These calculated values have been blurred a little, so none is exact

ordered Hf0.5Zr0.5O2 (space group Pc, no. 7), complex formed by hafnium-site lanthanum and hafnium-site strontium, an ordered alloy / approximate HSE06 / pair binding energy (neutral pair from neutral constituents, isolated defects minus complex): -0.19 eV
Y2O3 (space group Ia-3, no. 206), diffusion of interstitial manganese, bixbyite, q = +3, unpaired electrons: 4 / approximate r²SCAN (remark: r2SCAN's barrier changed by -0.33 eV from the smaller supercell to the larger, so it may not be converged in the cell's size) / ΔEm for 3D migration: 1.16 eV
zinc blende BAs, complex formed by arsenic-site silicon and hydrogen in an interstitial position / approximate HSE06 / pair binding energy (neutral pair from neutral constituents, isolated defects minus complex): 2.04 eV
Ga2O3 (space group C2/m), Ge migration by the interstitial mechanism, β-phase, charge +2 / approximate r²SCAN / migration energy (Em) parallel to [0 1 0]: 0.5 eV
HfSiO4 (space group I4_1/amd, no. 141), diffusion of interstitial vanadium, zircon-type, q = +2, unpaired electrons: 3 / approximate r²SCAN / migration energy (Em) parallel to [0 0 1]: 0.86 eV
zinc blende GaAs (space group F-43m, no. 216), complex formed by arsenic-site oxygen and an arsenic monovacancy / approximate HSE06 (remark: O_As–v_As(-2) can rearrange into a lower defect; the host may rearrange around O_As–v_As(-2); O_As–v_As can rearrange into a lower defect; the host may rearrange around O_As(-1); v_As can rearrange into a lower defect) / pair binding energy (n-type limit, EF = Ec, isolated defects minus complex): 1 eV
diamond-cubic Ge (space group Fd-3m), interstitial F next to interstitial O / approximate HSE06 / pair binding energy ((F_i–O_i)^{1+} formed from F_i^{1+} + O_i^{0}, isolated defects minus complex): 0.56 eV
wurtzite GaN (space group P6_3mc, no. 186), complex formed by gallium-site scandium and a native nitrogen interstitial / approximate HSE06 / pair binding energy (n-type limit, EF = Ec, isolated defects minus complex): 0.99 eV
C (space group Fd-3m), Al on C's site next to Sn on C's site / approximate HSE06 / charge-state transition level (1+/0) referenced to the VBM: 3.32 eV
InGaZnO4 (space group P2/m, no. 10), complex formed by zinc-site aluminum and hydrogen in an interstitial position, an ordered alloy / approximate HSE06 (remark: at or just beyond a band edge in HSE06) / charge-state transition level (2+/0) referenced to the VBM: 2.88 eV
Si2N2O (space group Cmc2_1, no. 36), diffusion of interstitial iron, orthorhombic, q = +2, unpaired electrons: 4 / approximate r²SCAN / migration energy (Em) parallel to [0 0 1]: 0.76 eV
α-quartz SiO2 (space group P3_221, no. 154), complex formed by oxygen-site carbon and silicon-site gallium / approximate HSE06 (remark: C_O–Ga_Si(+3) can rearrange into a lower defect; C_O–Ga_Si(+3) may not be converged; C_O–Ga_Si can rearrange into a lower defect; the host may rearrange around C_O–Ga_Si(+3)) / pair binding energy ((C_O–Ga_Si)^{3+} formed from C_O^{2+} + Ga_Si^{1+}, isolated defects minus complex): 6.09 eV
CuAu-I ordered InGaAs2 (space group P-4m2), Si on Ga's site next to a vacancy of As, an ordered alloy / approximate HSE06 / charge-state transition level (2+/1+) referenced to the VBM: 0.49 eV
diamond cubic Si (space group Fd-3m), Pt on Si's site next to interstitial Na / approximate HSE06 / pair binding energy ((Pt_Si–Na_i)^{0} formed from Pt_Si^{1-} + Na_i^{1+}, isolated defects minus complex): 1 eV
alpha-Al2O3, complex formed by oxygen-site chlorine and aluminum-site zirconium / approximate HSE06 / pair binding energy ((Cl_O–Zr_Al)^{0} formed from Cl_O^{1+} + Zr_Al^{1-}, isolated defects minus complex): 1.39 eV
MgO (space group Fm-3m), vacancy of O next to a vacancy of O / approximate HSE06 / pair binding energy ((V_O–V_O)^{1+} formed from V_O^{0} + V_O^{1+}, isolated defects minus complex): 0.63 eV
2H-WSe2, complex formed by tungsten-site niobium and a tungsten monovacancy / approximate HSE06 / pair binding energy (neutral pair from neutral constituents, isolated defects minus complex): 0.47 eV
cubic AlAs, complex formed by aluminum-site silicon and hydrogen in an interstitial position / approximate HSE06 / pair binding energy (EF = Ev + Eg/2, isolated defects minus complex): 0.34 eV
monoclinic HfO2, complex formed by hafnium-site silicon and nitrogen in an interstitial position / approximate HSE06 (remark: N_i can rearrange into a lower defect) / pair binding energy (neutral pair from neutral constituents, isolated defects minus complex): 1.72 eV
InP (space group F-43m, no. 216), diffusion of interstitial platinum, zinc-blende, q = 0 / approximate r²SCAN / ΔEm for 3D migration: 1.02 eV
YOF (space group R-3m), Si migration by the interstitial mechanism, rhombohedral, charge +4 / approximate HSE06 (remark: In r2SCAN a form with the displaced host atom further from the guest, or the host further rearranged, lies up to 0.3 eV below the lowest compact form; In r2SCAN the search met a form with two or more host atoms on other elements' sites, 2.6 eV under the path's top; The r2SCAN search in 96 sites also met a path whose top is at only about 1.6 eV; The lowest form's or the saddle's largest moves, in the smaller cell and then in HSE06, add up to over 0.8 Å, so HSE06's value is less sure) / 2D migration barrier in the (0 0 1) plane: 2.68 eV
2H-AlN, complex formed by aluminum-site scandium and aluminum-site zirconium / approximate HSE06 / pair binding energy ((Sc_Al–Zr_Al)^{0} formed from Sc_Al^{0} + Zr_Al^{0}, isolated defects minus complex): -0.23 eV
Si3N4 (space group P63/m), Pt migration by the interstitial mechanism, β-phase, charge 0 / approximate r²SCAN / migration energy (Em) parallel to [0 0 1]: 0.37 eV
zinc-blende GaSb (space group F-43m), Si on Sb's site next to a vacancy of Ga / approximate HSE06 (remark: Si_Sb–v_Ga can rearrange into a lower defect) / pair binding energy ((Si_Sb–V_Ga)^{1-} formed from Si_Sb^{1-} + V_Ga^{1-} + h⁺, isolated defects minus complex): -0.27 eV
BeO (space group P6_3mc, no. 186), diffusion of interstitial tantalum, wurtzite, q = +5 / approximate r²SCAN (remark: r2SCAN's barrier changed by +0.32 eV from the smaller supercell to the larger, so it may not be converged in the cell's size; In r2SCAN another form that isn't compact lies up to 0.2 eV below the one that the barrier counts from) / 2D migration barrier in the (0 0 1) plane: 1.96 eV
zinc blende CdTe (space group F-43m, no. 216), complex formed by a cadmium monovacancy and hydrogen in an interstitial position / approximate HSE06 / charge-state transition level (1+/1−) referenced to the VBM: 0.27 eV
YF3 (space group Pnma, no. 62), diffusion of interstitial zirconium, orthorhombic, q = +4 / approximate r²SCAN (remark: The lowest form's or the saddle's largest moves, in the smaller cell and then in HSE06, add up to over 0.8 Å, so HSE06's value is less sure) / migration energy (Em) parallel to [0 1 0]: 1.88 eV
antiferrodistortive SrTiO3, complex formed by oxygen-site fluorine and oxygen-site fluorine / approximate HSE06 (remark: sensitive to the host's soft mode; the perfect host can distort, which the reference lacks) / pair binding energy ((F_O–F_O)^{2+} formed from F_O^{1+} + F_O^{1+}, isolated defects minus complex): -0.58 eV
TiN (space group Fm-3m), H migration by the interstitial mechanism, rock-salt / approximate r²SCAN / ΔEm for 3D migration: 0.14 eV
bixbyite Sc2O3, complex formed by scandium-site magnesium and scandium-site zirconium / approximate HSE06 / pair binding energy ((Mg_Sc–Zr_Sc)^{0} formed from Mg_Sc^{1-} + Zr_Sc^{1+}, isolated defects minus complex): 0.35 eV
rutile GeO2 (space group P42/mnm), Al on Ge's site next to N on O's site / approximate HSE06 / pair binding energy (neutral pair from neutral constituents, isolated defects minus complex): 0.28 eV
BN (space group F-43m), C on B's site next to O on N's site / approximate HSE06 / pair binding energy (p-type limit, EF = Ev, isolated defects minus complex): -2.06 eV